ML-r2SCAN predicts that a MnCoTe2(10-10) slab [P-3m1] has an E_vac − EF of 4.91 eV.

ML-r2SCAN predicts that an Ir3NbY2(0001) slab [P6_3/mmc] has an E_vac − EF of 2.82 eV.

ML-r2SCAN gives the (100) surface of TaRu [Cmcm] an E_vac − EF of 4.18 eV.

ML-r2SCAN gives a LaZrNd(101) slab [P4/nmm] an E_vac − EF of 3.12 eV.

ML-r2SCAN predicts that the (102) surface of Pr4Co3O10 [P21/c] has an E_vac − EF of 4.38 eV.

ML-r2SCAN gives a Ti4GaSe8(11-1) slab [Cm] an E_vac − EF of 4.97 eV.

ML-r²SCAN+rVV10 predicts that a PdCo5La12(001) slab [C2/m] has an E_vac − EF of 2.81 eV.

ML-r2SCAN gives an Au3Sr6N(010) slab [P2_1/c] an E_vac − EF of 2.60 eV.